All results below come from a machine-learned surrogate that estimates what the named method would give; none is a calculation or measurement. Some random noise has been added.

The short answer is that the ML-predicted HSE06 vacancy-dopant cluster binding energy (amount by which the neutral cluster lies below all its isolated neutral parts) for a vacancy whose nearest neighbours include two Si and two Ga in germanium is 0.55 eV.
Our ML-predicted r2SCAN estimate of the relaxed film-substrate work of separation for the Pd(111)/Ti-ended aluminium diboride-type TiB2(0001) interface with P at an areal density of 12.6 nm^-2 (remark: not checked against measurements) is 2.5 J/m².
Density functional theory with ML-predicted r2SCAN puts the segregation energy (minimum dopant energy over interface sites minus its energy within the semiconductor) for one H atom in an interstitial position at the plane of contact between Re and Si(110) (remark: an idealized interface) at -1.1 eV.
The best-site segregation energy (interface minus semiconductor interior) that ML-predicted r2SCAN assigns to an extra Mo atom between lattice sites at the plane of contact between amorphous In0.9P0.1O1.6 and Si(001) (remark: an idealized interface; a learned potential made the glass) is 0.1 eV.
System: Bi on a host lattice site at the interface of Ge(111) with an overlayer of PtGe2 (remark: an idealized interface); functional: ML-predicted r2SCAN; segregation energy (energy change on moving the dopant from inside the semiconductor to its most stable interface site): -1.19 eV.
In the ML-predicted r2SCAN description of the Au(001)-on-rock salt-type NaCl(001) interface carrying O at a coverage of 0.22 ML (remark: not checked against measurements), the relaxed separation energy per unit area is 0.4 J/m2.
The ML-predicted HSE06 number for the complex binding energy (sum of the two neutral formation energies minus that of the neutral pair) of Y on the Si sublattice and an interstitial Pd atom in adjacent positions in the silicon lattice is 2.2 eV.
Next is substitutional Sn at the Ge(111) face beneath a layer of In (body-centred tetragonal) (remark: an idealized interface), where ML-predicted r2SCAN puts the segregation energy (best interface site versus semiconductor bulk, negative values favour pile-up) at -0.05 eV.
In ML-predicted r2SCAN+rVV10, the relaxed film-substrate work of separation associated with the CuZn(110)-on-ZrN(001) (rock salt structure) interface carrying 9.5 H atoms per square nanometre (remark: this method has passed no lab check, and failed one on pairs that react) is about 1.63 J/m2.
Applied to the 1NN complex of a single Si vacancy with substitutional vanadium on the Si site in SiGe (F-43m), ML-predicted HSE06 gives the pair binding strength (energy by which the neutral pair lies below its separate neutral constituents) as 2.50 eV.
Here the binding energy for an extra Ru atom between lattice sites next to an extra Mo atom between lattice sites in germanium (remark: all defects neutral) is given by ML-predicted HSE06 as 1.28 eV.
The predicted dopant segregation energy (positive if the dopant prefers the semiconductor interior to every interface site) for the Al-on-Si substitution where Mo3Si meets SiGe(110) (remark: an idealized interface), using ML-predicted r2SCAN, is -1.15 eV.
As for fluorite CeO2 with Be at a site normally held by Ce sitting right next to interstitial Sc, the binding energy (energy released when two neutral defects form a neutral pair) with ML-predicted HSE06 comes out at 5.9 eV.
